Surrogate-model predictions

formula  symmetry  case  functional  binding energy with the Fermi level at mid-gap [eV]
o-HfO2  Pca21  S on O's site next to Si on O's site  ML-HSE06  1.42